Estimates, from a fitted model

# ML-estimated Debye temperature θ_D [K]; ML-estimated total thermal conductivity [W/(m K)]
YbSi | 289 14.9
MnIn0.53Fe0.47Ni2 | 307 30.4
SrSnGeO5 | 414 3.22
HoTe2FO5 | 269 1.18
Mn2IrO4 | 364 4.45
AlGaCo3Sn2 | 387 35.2
La3TaAs6Pd6 | 255 11.9
YAu3Si | 203 15.8
EuCuAsF | 241 2.83
Sr3In1.07Co0.93O6 (R-3c) | 394 1.76
NaCu3Ru4S12 | 342 3.05
Rb2NaRhCl6 | 209 0.85
GaH6C2N5F4 | 335 1.59
Pr4As3 | 240 3.69
LaV2Si2C | 495 9.8
Ta2O3 | 395 7.1